Estimates, from a fitted model

For each compound: ML-estimated room-temperature resistivity [μΩ cm]; ML-estimated volume modulus [GPa]; ML-estimated atomic volume [Å³/atom]; ML-estimated melting point [kelvin]
cubic InTa3 (Pm-3n), 91 190 18.53 2160
IrBaSe3, 341 55 24.7 1434
Cu2Fe2SrN2, 169 110 13.79 1339
Hf7Sb4 (C2/m), 294 110 21.8 2161
Co5Si6, 66 190 11.68 1581
InNi4Sm, 55 130 14.91 1468
Ho0.2Sm0.8, 113 38 32.6 1301
Sn6V6Hf, 167 130 17.90 1623
BiV, 137 64 21.4 1311
Pd5Ga2As, 58 150 14.95 1200
Sc9B3O2, 57 110 16.20 1861
Rh2Ti2NdO4, 175 170 12.59 1905
Y0.1Lu0.9, 75 47 29.7 1759
Ta6N, 59 240 16.05 2500
SnCe5, 230 30 32.1 1127
cubic NiFe3O (Pm-3m), 65 150 11.25 1440